Surrogate-model predictions

estimated r2SCAN+rVV10 gives cubic Mo3Si (111) on a cubic PrH2 (111) substrate a work of separation W_sep of 2.96 J m⁻².
estimated r2SCAN+rVV10 predicts that P63mc MoN(10-10) on P63/mmc Re(0001) has a work of separation W_sep of 4.17 J m⁻².
estimated r2SCAN+rVV10 predicts that orthorhombic MoP2 (111) on a face-centered cubic Pt (100) substrate has a work of separation W_sep of 3.87 J m⁻².
estimated r2SCAN+rVV10 gives cubic ZnS (110) on an antifluorite Na2Te (110) substrate a work of separation W_sep of 0.66 J m⁻².
estimated r2SCAN+rVV10 gives cubic HfC (100) on a rhombohedral RbPrSe2 (10-11) substrate (remark: this method failed a lab check: work of separation) a work of separation W_sep of 0.37 J m⁻².
estimated r2SCAN+rVV10 predicts that P4/mmm TaRu(110) on P63mc AlN(10-10) (remark: this method failed a lab check: work of separation) has a work of separation W_sep of 2.81 J m⁻².
estimated r2SCAN+rVV10 predicts that cubic ScAl3 (111) on a hexagonal Cd (0001) substrate has a work of separation W_sep of 1.56 J m⁻².
estimated r2SCAN+rVV10 predicts that tetragonal AgAuF4 (110) on a B3 BeTe (110) substrate has a work of separation W_sep of 0.82 J m⁻².
estimated r2SCAN+rVV10 predicts that orthorhombic KAuO2 (010) on a tetragonal InGaAs2 (100) [zincblende (110)] substrate has a work of separation W_sep of 0.28 J m⁻².
estimated r2SCAN+rVV10 predicts that cubic BaZrO3 (110) on a pyrochlore Gd2Sn2O7 (110) substrate has a work of separation W_sep of 1.44 J m⁻².
estimated r2SCAN+rVV10 gives Fd-3m LaPt2(111) on P-6m2 WN(0001) a work of separation W_sep of 4.81 J m⁻².
estimated r2SCAN+rVV10 gives cubic ZnTe (111)A on a hexagonal CdS (0001)A substrate a work of separation W_sep of 1.32 J m⁻².